These calculated values have been blurred a little, so none is exact

## corundum (Al2O3), O monovacancy in the first coordination shell of the O monovacancy
approximate HSE06 results
remark: v_O–v_O(-4) may not be converged; the host may rearrange around v_O–v_O(-4)
(-2/-4) level measured from the valence band maximum: 7.88 eV